Estimated by a model fitted to DFT

When Fe on Y's site next to Nb on Y's site in cubic Y2O3 is calculated with ML-predicted HSE06 (remark: shallow levels aren't counted), the transition level above valence band (-1/-2) is 5.26 eV.
We ran ML-predicted HSE06 on Mn on Al's site next to S on N's site in wurtzite AlN (remark: shallow levels aren't counted) and found that its energy of the 0/-1 transition above the valence band top is 5.4 eV.
When an Ag atom occupying a Hf site next to a Be atom occupying a Zr site in HfZrO4 in Pc (an ordered alloy) is calculated with ML-HSE06 (remark: shallow levels aren't counted), the transition level above valence band (-1/-2) is 1.54 eV.
When Al on Si's site next to N on Si's site in 4H-SiC is calculated with ML-HSE06 (remark: shallow levels aren't counted), the 0/-1 thermodynamic level (from VBM) is 2.4 eV.
We ran surrogate HSE06 on the first-neighbour pair formed by Si substituting for Al and Be substituting for Al in α-Al2O3 in R-3c (remark: shallow levels aren't counted) and found that its transition level above valence band (0/-2) is 7.36 eV.
When the first-neighbour pair formed by the K_i defect and Ca substituting for In in bixbyite In2O3 is calculated with ML-estimated HSE06 (remark: shallow levels aren't counted), the +1/0 charge-state transition energy above the VBM is 0.35 eV.
We ran estimated HSE06 on the Lu_Hf-N_i pair in monoclinic HfO2 (remark: shallow levels aren't counted) and found that its ε(+1/0) above the valence band maximum is 2.24 eV.
We ran ML-predicted HSE06 on Bi on the Si site next to interstitial Mn in diamond cubic Si (remark: shallow levels aren't counted) and found that its ε(+1/0) referenced to the valence band edge is 0.83 eV.